Rough figures, taken from calculations and perturbed at random.

In this work, the segregation energy from the bulk for sample 2 of silicon contacted by amorphous Co$_{0.50}$Si$_{0.50}$ with the Si atom at site 3 of plane 1 (adjacent to 4 Co and 2 Si) replaced by Sb at the approximate HSE06 (Ansatz, unrelaxed, k points: 2, spin orbit: False) level is -1.1 eV.
For a system consisting of the fluorine–oxygen complex (F$_\text{O}$–O$_\text{i}$) in ferroelectric orthorhombic HfO$_2$ (remark: F_O–O_i(-1) has rearranged away from the named sites), the approximate DFT (r2SCAN) metastable transition level above valence band (-1/-2) is 5.13 eV.
Property: binding energy (positive if they attract) (between neutral defects); system: the boron–phosphorus complex (B$_\text{C}$–P$_\text{Si}$) in 3C-SiC; approximate hybrid DFT (HSE06) value: 2.90 eV.
For the aluminum–sulfur complex (Al$_\text{Hf}$–S$_\text{O}$) in monoclinic HfO$_2$ (P2$_1$/c, #14) (remark: Al_Hf–S_O(+7) has rearranged away from the named sites; the host may rearrange around Al_Hf–S_O(+7); Al_Hf–S_O(+7) may not be converged; the host may rearrange around Al_Hf–S_O(+5); Al_Hf–S_O(+5) may not be converged; a level of Al_Hf–S_O may be missing), the approximate hybrid DFT (HSE06) transition level below conduction band (+7/+5) is 5.0 eV.
Within the approximate r²SCAN with hybrid band edges approximation, the electron barrier for amorphous La$_{0.8}$Sc$_{0.2}$O$_{1.5}$ on top of 1L-MoS$_2$ (remark: a learned potential made the glass; this method failed its lab check) takes the value 3.98 eV.
Result for the boron–carbon complex (B$_\text{Si}$–C$_\text{i}$) in 4H-SiC, approximate hybrid DFT (HSE06) level, binding energy (positive if they attract) (between neutral defects): about 5.33 eV.
Property: binding energy (positive if they attract) (Li_Mg(-1) + H_i(-1) → Li_Mg–H_i(-2)); system: the lithium–hydrogen complex (Li$_\text{Mg}$–H$_\text{i}$) in MgO; approximate hybrid DFT (HSE06) value: -0.4 eV.
Note on Li as an interstitial at the interface of Ge on Si(110) (1.59×10¹⁴ per cm²): partition energy (inside Ge less inside Si) with approximate DFT (r2SCAN) is -0.1 eV.
For a PtSTe/MoSe$_2$ van der Waals heterostructure, the electron barrier from the lower sheet into the upper at the approximate r²SCAN+rVV10 with HSE06 band edges level of theory is about 0.02 eV.
The approximate r²SCAN+rVV10 with HSE06 band edges functional places the conduction offset (film less substrate) for the R$\bar{3}$c LaAlO$_3$(10$\bar{1}$4)/Pnnm RuSb$_2$(110) heterojunction at 1.81 eV.
Within approximate HSE06 + SOC, the hole barrier from the first layer into the second for Al0.8125Ga0.1875As/In0.5625Al0.4375P on GaAs(001) comes to about 0.16 eV.
The approximate HSE06 + SOC number for the electron barrier from the first layer into the second of the junction between CdTe and Cd$_{0.8125}$Mg$_{0.1875}$Se$_{0.125}$Te$_{0.875}$, coherently strained to (001)-oriented CdTe is 0.1 eV.
Approximate hybrid DFT (HSE06) | the silicon–tellurium complex (Si$_\text{In}$–Te$_\text{As}$) in CuAu-I ordered InGaAs$_2$ (P$\bar{4}$m2, #115, ordered alloy structure) | binding energy (positive if they attract) (between neutral defects) | about -0.91 eV
